According to ML-DFT (r2SCAN), InCdSi2PN6 (No. 1) has a mean lattice thermal conductivity with one isotope of each element at 300 K by the Boltzmann equation in r2SCAN of 20.1 W/(m K).

At the ML-r2SCAN+rVV10 level, the hexagonal PbI2 (0001) [4H polytype]/tetragonal BaAu2O4 (112) interface (remark: this method failed a lab check) shows a work of separation of 0.64 J/m².

According to ML-hybrid DFT (HSE06), RuTl4Ca3K4F24 (No. 3) has an estimated band gap of 1.55 eV.

According to ML-r2SCAN+rVV10, amorphous In20.9Ga16.2Zr2.4O60.5 (remark: a learned potential made the glass) has a Young's modulus of 113 GPa.